However they are worded, all statements below give machine-learned estimates of the named method's results, not calculations or measurements. Some random noise has been added.

[ML-predicted r2SCAN+rVV10] The work of separation for the Cu(111)/Sc-ended aluminium diboride-type ScB2(0001) boundary decorated with N at an areal density of 2.6 nm^-2 (remark: this method has passed no lab check, and failed one on pairs that react) is about 2.9 J/m².
ML-predicted r2SCAN puts the segregation energy (energy change on moving the dopant from inside the semiconductor to its most stable interface site) for Be at a site normally held by Si at the interface between Ni2Si (Co2Si type) and SiGe(001) (remark: an idealized interface) at -0.5 eV.
Estimated binding energy (cost of moving the two defects far apart, all species neutral) for W at a site normally held by Ge and an interstitial S atom side by side in SiGe, ordered as zinc blende (the real alloy is random) (ML-predicted HSE06): about 1.3 eV.
Using ML-predicted r2SCAN, we find that the segregation energy (minimum dopant energy over interface sites minus its energy within the semiconductor) for the N-on-Si substitution located at the SiGe(001)/IrSn2 boundary (remark: an idealized interface) is -2.2 eV.
We report the ML-predicted r2SCAN interface segregation energy (referenced to the dopant inside the semiconductor, negative if the best interface site attracts it) for Sb at a site normally held by Si at the boundary between Si(001) and a film of Sr (remark: an idealized interface) as -1.78 eV.
